Neural-network predictions for materials that may not exist (not calculations).

- 1L Bi2Te3 on a Ni(100) electrode: ML-r²SCAN+rVV10 with HSE06 band edges (remark: this method failed a lab check) electron Schottky barrier -0.61 eV
- melt-quenched amorphous P0.54In0.46O2.04: ML-r²SCAN+rVV10 (remark: a learned potential made the glass) Young modulus 67 GPa
- Sc2TcAl in Fm-3m, #225: ML-DFT-r2SCAN estimated electronic band gap 0.00 eV
- Sc2TeP in P4/nmm, #129, (001) slab: ML-DFT-r2SCAN workfunction 3.89 eV
- 1L GaSe on a VS2 electrode: ML-r²SCAN+rVV10 rigid work of separation 0.27 J m⁻²
- melt-quenched amorphous Al0.5Sc0.35Si0.15O1.575: ML-DFT-r2SCAN (remark: a learned potential made the glass) estimated E_gap (incl. tail states) 4.23 eV
- Cu in Fm-3m, dilute Sn solute: ML-DFT-r2SCAN dissolution energy from the elemental solute 0.53 eV
- Sc4Al3InCo2Cu6 in P-3m1, #164, (10-10) slab: ML-DFT-r2SCAN workfunction 3.55 eV
- Ba0.5Sr0.5Hf0.75Ti0.25O3/K0.5Na0.5Ta0.5Nb0.5O3 on SrSnO3(001): an ML model of a dielectric-dependent hybrid + SOC (remark: this method failed a lab check) conduction-band edge of K0.5Na0.5Ta0.5Nb0.5O3 above that of Ba0.5Sr0.5Hf0.75Ti0.25O3 -1.07 eV
- interface between Sr(111) and Nb-terminated aluminium diboride-structured NbB2(0001): ML-r²SCAN+rVV10 (remark: this method failed a lab check) W_sep 2.07 J m⁻²
- ZnS(001) covered by LaGe: ML-r²SCAN with HSE06 band edges (remark: this method failed a lab check) electron Schottky barrier 0.73 eV
- MgNi4Ge in F-43m, #216: ML-DFT-r2SCAN bulk modulus 164 GPa
- film of tetragonal YSi2(001) on cubic PbTiO3(100): ML-r²SCAN+rVV10 with HSE06 band edges (remark: this method failed a lab check) electron Schottky barrier 0.26 eV
- Cs3Rb8Cd4H19 in P-3, #147: ML-DFT-r2SCAN shear modulus μ 7.8 GPa
- ZnO(0001) covered by Mo2C: ML-r²SCAN with HSE06 band edges (remark: this method failed a lab check) electron Schottky barrier -0.17 eV
- AgRa2GaTe4 in I-42m, #121, Vac(Te)^{×} defect, tellurium chemical potential at its upper limit: ML-r²SCAN+rVV10 ΔEf 2.37 eV
- a-Fe69Ni11P11W9: ML-DFT-r2SCAN (remark: a learned potential made the glass) mass density 8.92 g cm⁻³
- TiV/Al2O3: ML-DFT-r2SCAN (remark: a learned potential made the glass; this method failed a lab check) effective work function 3.71 eV
- Ti alloyed with Pt (T = 600 K): ML-DFT-r2SCAN ΔG_seg at grain boundaries -0.42 eV
- MgO in P63mc, Mg migration by the vacancy mechanism, charge: 2, path: the easiest: ML-r²SCAN on a learned potential's paths E_mig 1.23 eV
- monolayer MoTe2 on Pd(111): ML-r²SCAN+rVV10 with HSE06 band edges (remark: this method failed a lab check) electron Schottky barrier 0.87 eV
- MgZn4Te5 in I-4m2, #119, H(i) defect, in the growth limit that most favours this defect: ML-r²SCAN+rVV10 with HSE06 band edges (remark: further charges may be stable) ΔHf (EF = E_VBM + Eg/2) 1.93 eV
- Re3Mn/HfO2: ML-DFT-r2SCAN (remark: a learned potential made the glass) unrelaxed work of adhesion 2.85 J m⁻²
- YB3O6 in Ibam, #72, F(O) defect, in the growth limit that most favours this defect: ML-r²SCAN with HSE06 band edges (remark: further charges may be stable) ΔHf (EF = E_VBM + Eg/2) 1.10 eV